YAg on 4H-SiC(000-1) by ML-r2SCAN -> interfacial energy σ 1.26 J m⁻²